Predictions of a model fitted to DFT for possibly hypothetical materials (not calculations).

We ran ML-r2SCAN+rVV10 with HSE06 band edges on N on S's site in K3Rh3NpS8 (space group R-3m) (remark: further charges may be stable) and found that its (-/0) charge transition level above the VBM is 1.31 eV.
When amorphous As15Ge7Te78 is calculated with ML-DFT-HSE06 (remark: a learned potential made the glass), the predicted bandgap energy with band tails omitted is 1.23 eV.
We ran ML-DFT-r2SCAN on a neutral N vacancy in Ce5Th5N8F16 (space group P-1) (N-rich) and found that its formation energy is 1.58 eV.
When the (110) surface of Nb48Si15As (space group P1) is calculated with ML-DFT-r2SCAN, the surface energy is 2.30 J m-2.